Predictions of a model fitted to DFT for materials that may not exist (not calculations).

crystal & symmetry & functional & remark & result \\
\hline
KNa$_2$Tl$_6$F$_9$ & No. 148 & ML-r²SCAN+rVV10 & without LO-TO splitting & highest Γ-point phonon frequency 353 cm-1 \\
Nd$_3$TaO$_7$ & No. 2 & ML-r²SCAN & - & enthalpy of formation -3.62 eV/atom \\